Rough figures, taken from calculations and perturbed at random.

We report the approximate r2SCAN (Ansatz, on a learned potential's structure, coarse mesh) GB segregation energy E_seg per defect for the O-doped Cu Σ27(115) grain boundary (open substitutional site, 3× cell) as about -0.22 eV.
The approximate HSE06 prediction for the metastable (0/-) defect level above the top of the valence band of a substitutional N impurity at the Te site next to a substitutional P impurity at the Te site (N_Te–P_Te) in cubic zinc telluride (remark: a lower state of N_Te–P_Te(-1) may be missing) is about 0.45 eV.
Approximate r2SCAN | B on C's site next to S on C's site in C (Fd-3m) | complex binding energy (energy released on pairing) for (B_C–S_C)[0] from B_C[-] + S_C[+] | about 1.53 eV
The table lists the approximate r2SCAN with HSE06 band edges Schottky barrier Φ_p for IrTa on amorphous SiO2 (remark: a learned potential made the glass; doubtful) as 4.87 eV.
Note that the approximate HSE06 (2+/+) defect level above the top of the valence band for Al at a substitutional site next to P at a substitutional site (Al_C–P_C) in cubic diamond (carbon) is -0.24 eV.
